Surrogate-model predictions

HfZrO4 (Pc), F on O's site next to S on O's site, an ordered alloy by ML-HSE06 → complex binding energy (energy released on pairing) for neutral pair from neutral constituents 0.25 eV
alpha-Al₂O₃, Fe–Te complex (FeAl–TeO) by surrogate HSE06 → complex binding energy (energy released on pairing) for Fe_Al⁰ + Te_O⁰ -> (Fe_Al–Te_O)⁰ 0.9 eV